According to ML-RPBE, the (010) In₃AsSe₂ surface (Immm) has an energy of adsorption of OH (GGA-RPBE) of 0.53 eV. At the ML-hybrid DFT (HSE06) level, BiLi₂SbTe₄ (I-4m2) shows an ε∞ of 22.5. At the ML-DFT (r2SCAN) level, BaScCu4Si2Te2S6 (C2) shows an ε∞ of 7.46. At the ML-r2SCAN and r2SCAN+rVV10 level, Na2Te2 (P63/mmc) shows an ε∞ of 6.48. At the ML-r2SCAN+rVV10 level, a hexagonal MoS₂(0001)/trigonal ZrSe₂(0001) junction (remark: this method failed a lab check) shows a work of separation of 0.28 J m-2. According to ML-DFT (r2SCAN), Be₂GeSnN₄ (Pmn2₁) has a compression modulus of 184 GPa. At the ML-DFT (r2SCAN) level, a dilute Al solute in Sn (Fd-3m) shows an enthalpy of solution from the pure element of 0.39 eV. At the ML-DFT (r2SCAN) level, Ga₃PtLa₂ (Fmmm) shows an unscreened plasma frequency of 2.99 eV.